Machine-learning estimates, not calculations

{"formula": "V3B4(001) [Immm]/TiC(100) [Fm-3m] interface", "xc": "estimated r2SCAN+rVV10", "interface separation energy [J m⁻²]": 6.02}
{"formula": "C(100) [Fd-3m]/AgGaS2(101) [I-42d] interface", "xc": "estimated r2SCAN+rVV10", "interface separation energy [J m⁻²]": 2.4}
{"formula": "Rh(110) [Fm-3m]/HfSiO4(101) [I4_1/amd] interface", "xc": "estimated r2SCAN+rVV10", "remark": "this method failed a lab check: work of separation", "interface separation energy [J m⁻²]": 1.68}
{"formula": "Re(0001) [P6_3/mmc]/BiSe2(100) [C2/m] interface", "xc": "estimated r2SCAN+rVV10", "remark": "this method failed a lab check: work of separation", "interface separation energy [J m⁻²]": 2.7}